Output of a DFT surrogate for known or invented materials (not simulated directly):

Compound  Space group  System  Method  Energy of formation [eV]
yttrium zirconium nitride (YZr3N4)  Pm-3m  V_N (q = 0), N-rich limit  ML-DFT-r2SCAN  3.62
mercury aluminum selenide (Hg3Al2Se6)  C2  V_Se (q = 0), Se-rich limit  ML-r2SCAN+rVV10  1.60
Zr2SiAsSe2  Pmmm  V_Se (q = 0), Se-rich limit  ML-r2SCAN+rVV10  3.28
palladium copper phosphide (Pd5CuP)  P4/mmm  V_P (q = 0), P-rich limit  ML-DFT-r2SCAN  3.35
calcium cobalt carbide (Ca3CoC4)  C2/m  V_Ca (q = 0), Ca-rich limit  ML-DFT-r2SCAN  2.32
chromium nitride (Cr4N5)  P-1  V_N (q = 0), N-rich limit  ML-DFT-r2SCAN  0.57
Mg12CdZn2TcTe16  I-42m  V_Te (q = 0), Te-rich limit  ML-r2SCAN+rVV10  3.51
BaY2Mg3 intermetallic  P4/mmm  V_Ba (q = 0), Ba-rich limit  ML-DFT-r2SCAN  1.42
potassium lutetium cadmium selenide (KLuCdSe3)  Cmcm  V_Se (q = 0), Se-rich limit  ML-r2SCAN+rVV10  2.58
calcium cobalt phosphide (CaCoP)  P63/mmc  V_Co (q = 0), Co-rich limit  ML-DFT-r2SCAN  0.21
Sn2Ta2O7  Imm2  neutral Sn vacancy, Sn-rich  ML-DFT-r2SCAN  2.14
thallium bismuth titanium oxide (TlBiTi2O6)  R3m  V_Ti (q = 0), Ti-rich limit  ML-DFT-r2SCAN  11.52
strontium tungsten nitride (Sr3WN4)  C2/c  V_Sr (q = 0), Sr-rich limit  ML-DFT-r2SCAN  5.58
Ba3Sn3N4  P21  neutral N vacancy, N-rich  ML-DFT-r2SCAN  0.62
bismuth manganese oxide (BiMn2O5)  Pbam  V_O (q = 0), O-rich limit  ML-DFT-r2SCAN  2.99
Ba2AcPt intermetallic  Pnma  V_Pt (q = 0), Pt-rich limit  ML-DFT-r2SCAN  2.68
Ho15Ni6Sn21Te8  P2/m  neutral Ho vacancy, Ho-rich  ML-DFT-r2SCAN  3.15
Be2Fe3Nb(PO4)6  R3  V_O (q = 0), O-rich limit  ML-r2SCAN+U  4.26
ZnPt4Ge12  Pmna  neutral Zn vacancy, Zn-rich  ML-DFT-r2SCAN  1.03
cesium holmium bismuth telluride (Cs4Ho3BiTe8)  R-3m  V_Te (q = 0), Te-rich limit  ML-r2SCAN+rVV10  3.17
sodium niobium oxide (Na3NbO4)  I-43m  V_Nb (q = 0), Nb-rich limit  ML-DFT-r2SCAN  14.67
TiAl3Ir16Pt3Au  I41md  neutral Ir vacancy, Ir-rich  ML-DFT-r2SCAN  0.88
LiBTeO5  P-1  neutral O vacancy, O-rich  ML-DFT-HSE06  1.82
LaAlTeO6  P312  V_La (q = 0), La-rich limit  ML-DFT-r2SCAN  15.70